MgScBi (Fd3̄m)
functional: ML-r²SCAN
λ_dip (reflectance): 570 nm

Ca₂Ni₃ZnGe₄ (F4̄3m)
functional: ML-r²SCAN
λ_dip (reflectance): 438 nm

SrMn4V5Sn2Pt4 (P-3m1)
functional: ML-r²SCAN
λ_dip (reflectance): 533 nm

Np3As4 (I-43d)
functional: ML-r²SCAN
λ_dip (reflectance): 482 nm

Sc4HO2 (P-42m)
functional: ML-r²SCAN+rVV10
λ_dip (reflectance): 485 nm

Zr₂RhAu₃As₄ (P4̄m2)
functional: ML-r²SCAN
λ_dip (reflectance): 512 nm

BaMgCa2Pt (P4/mmm)
functional: ML-r²SCAN
λ_dip (reflectance): 468 nm

Y₃ReC₃ (Cmcm)
functional: ML-r²SCAN
λ_dip (reflectance): 484 nm

Y₂AgAs₂ (P6₃/mmc)
functional: ML-r²SCAN
λ_dip (reflectance): 480 nm

ScRhMo₂ (I4/mmm)
functional: ML-r²SCAN
λ_dip (reflectance): 428 nm

Hf₃TaNb₂N₆ (C2/m)
functional: ML-r²SCAN
λ_dip (reflectance): 554 nm

TaZnIrPd (F-43m)
functional: ML-r²SCAN
λ_dip (reflectance): 559 nm

Zr9Ti9Ge3Sb8As2 (Pmma)
functional: ML-r²SCAN
λ_dip (reflectance): 449 nm

ZnZr₂Pd₉ (P4/mmm)
functional: ML-r²SCAN
λ_dip (reflectance): 540 nm

Sr2GeN2 (Cmce)
functional: ML-r²SCAN
λ_dip (reflectance): 630 nm

HfTaAlC (Imm2)
functional: ML-r²SCAN
λ_dip (reflectance): 475 nm

ThScSn (Pnma)
functional: ML-r²SCAN
λ_dip (reflectance): 556 nm

Ni₂RhSi₆ (Immm)
functional: ML-r²SCAN
λ_dip (reflectance): 646 nm

FeSi₃ (Pmmm)
functional: ML-r²SCAN
λ_dip (reflectance): 554 nm

Ni₃PdAl₄ (R3)
functional: ML-r²SCAN
λ_dip (reflectance): 563 nm

Pd₄SiHf₃ (R3̄m)
functional: ML-r²SCAN
λ_dip (reflectance): 441 nm

Sc3GeRh4 (R-3m)
functional: ML-r²SCAN
λ_dip (reflectance): 447 nm

Hf₅Mg₁₀Ag₆Pd₉ (Cm)
functional: ML-r²SCAN
λ_dip (reflectance): 459 nm

MgTi₅Si₅Pd₇Ru₄ (R3m)
functional: ML-r²SCAN
λ_dip (reflectance): 518 nm

Sr₂CaPd₂ (P4/mbm)
functional: ML-r²SCAN
λ_dip (reflectance): 446 nm

ordered Hf₀.₂₅Ti₀.₇₅As (P4₂/nnm)
functional: ML-r²SCAN
λ_dip (reflectance): 498 nm

Ba₂MgAg₄Ge₃ (P4̄m2)
functional: ML-r²SCAN
λ_dip (reflectance): 462 nm

Mn₂PtCu (Pmm2)
functional: ML-r²SCAN
λ_dip (reflectance): 567 nm

CaYIr2 (P63/mmc)
functional: ML-r²SCAN
λ_dip (reflectance): 552 nm

Mg₂AlIr₃ (Cmmm)
functional: ML-r²SCAN
λ_dip (reflectance): 613 nm

Y₃Au₂Zn (P4/mmm)
functional: ML-r²SCAN
λ_dip (reflectance): 431 nm

Ca₃PtAl₃Ge₂ (P6̄2m)
functional: ML-r²SCAN
λ_dip (reflectance): 439 nm